Compound  Space group  Case  Functional  ΔE_F* (HSE06) [eV]
La2FeCo5Sn  Fmm2  (110) surface  an ML model of the study of adsorption in HSE06 (starting from r2SCAN's structures)  -2.2